Estimates, from a fitted model

For each compound: ML-estimated band gap [eV]; ML-estimated melting point [K]
Sr0.85Cd0.15Pt3O4: 0.36 1765
Gd2Cl2.7Br0.3: 0.93 1213
Pd3Te10Br3: 0.68 768
F2NiO2Sr2: 3.77 1757
Ti0.95Sn0.05O2: 3.22 1960
CuH4O6S: 3.36 637
Cu1.8Zn0.2O: 2.08 1372
La0.75Y2.25Ag0.82SnS7: 2.09 1484
FeS4Tb2: 1.19 1773
Na3Gd0.8Y0.2B2O6: 5.30 1481
Na3Ag0.9Cu0.1S2: 2.65 1009
Si0.1976Ge0.7904Al0.014Na0.007O2: 5.47 1348
Ag3As0.8Sb0.2S3 [R3c]: 2.04 742
Ce3MoS7: 1.57 1753
CsF6GaPd [P-31c]: 3.03 974
Zn0.98P0.04Pd0.02O: 3.29 1892
BeCsNaSe2: 3.53 1165
Ag0.04Li0.96MgP: 2.13 1531
Sr2FeNbO6: 2.12 2133
Ba2MgMo0.99Te0.01O6: 2.71 2108
Mn3O3Sc: 1.25 1689
Cs6Tl2Cu3Br8Cl6: 1.76 705
Zn0.9212Cd0.0588Cu1.93Si1.03Se4: 2.22 1253
AgHgAs0.9Sb0.1S3: 1.95 763